Throughout this document, values are a machine-learned model's estimates of what the named functional would produce, not calculations or measurements. Some random noise has been added.

Note that the estimated r2SCAN+rVV10 work of separation (relaxed separated slabs minus the joined interface, per unit area, with the impurity on its preferred side) for an overlayer of Ag(001) on rutile-type MgF2(100) with Al at a dose of 8.3e14 cm^-2 at the buried interface (remark: this method failed a lab check: a work of adhesion's change between two substrates) is about 0.6 J/m².
With estimated r2SCAN, the work of adhesion (energy per area to part the interface into relaxed surfaces, leaving the impurity where the energy is lower) for Pd(001) bonded to rock salt-type MgO(110) with 1.0e15 atoms/cm² of C in between (remark: not checked against measurements) is 1.1 J/m2.
For Sc(0001) in contact with CrB-type VB(101) across an interface containing 0.14 ML of Mn (remark: not checked against measurements), estimated r2SCAN gives the relaxed separation energy per unit area as 3.82 J/m2.
This section concerns Sb(0001) on Mo-ended SrMoO3(001) (cubic perovskite structure) with 8.8 atoms of S per square nanometre trapped beneath the film (remark: this method has passed no lab check, and failed one on pairs that react), whose interfacial work of separation in estimated r2SCAN+rVV10 is 0.3 J/m2.
Q: What is the estimated r2SCAN+rVV10 relaxed work of separation for Ag(111) on fluorite-type NiSi2(111) with an amount of Ti equivalent to 0.86 ML between them (remark: this method has passed no lab check, and failed one on pairs that react)? A: 2.53 J/m2.
Within the estimated r2SCAN approximation, the work of adhesion (energy per area to part the interface into relaxed surfaces, leaving the impurity where the energy is lower) for the interface between Al(111) and calcium hexaboride-type LaB6(111) containing 0.62 ML of Cr (remark: not checked against measurements) takes the value 2.53 J/m².
Property: film-substrate work of separation (including relaxation, with the impurity remaining on the surface where it is more stable); system: Al(111) on B-ended TaB2(0001) (aluminium diboride structure) with an amount of B equivalent to 1/3 ML where the two meet (remark: this method has passed no lab check, and failed one on pairs that react); estimated r2SCAN+rVV10 value: 2.24 J/m².
For the interface between Bi(0001) and Nb2O5(111) (B-type pentoxide structure) containing 10.9 C atoms per square nanometre (remark: this method failed a lab check: a work of adhesion's change between two substrates), the relaxed separation energy per unit area at the estimated r2SCAN+rVV10 level of theory is 0.5 J/m².
Method: estimated r2SCAN; property: work of separation (relaxed separated slabs minus the joined interface, per unit area, with the impurity on its preferred side); structure: a film of Cr(110) on CrB-type NbB(111) with a sheet density of 1.3e15 F atoms per cm² at the interface (remark: not checked against measurements); value: 0.92 J/m².
Estimated r2SCAN+rVV10 puts the relaxed work of adhesion for Pd(001) on W-ended W2B(001) (CuAl2 structure) with an amount of Cr equivalent to 1/3 ML trapped beneath the film (remark: this method has passed no lab check, and failed one on pairs that react) at 5.24 J/m².
Result for the Mo(110)/B-ended TiB2(0001) (aluminium diboride structure) junction incorporating N impurities at 1.3e15 cm⁻² (remark: this method has passed no lab check, and failed one on pairs that react), estimated r2SCAN+rVV10 level, relaxed separation energy per unit area: about 2.46 J/m².
The short answer is that the estimated r2SCAN+rVV10 work of separation after relaxation for the Cr(110)/NiGe(011) (MnP structure) interface with an amount of B equivalent to 0.58 ML (remark: this method has passed no lab check, and failed one on pairs that react) is about 3.4 J/m2.
With the estimated r2SCAN+rVV10 functional, the relaxed separation energy per unit area for the Fe(110)/NiGe(011) (MnP structure) interface with S at 1/2 monolayer coverage (remark: this method has passed no lab check, and failed one on pairs that react) works out to 1.1 J/m².
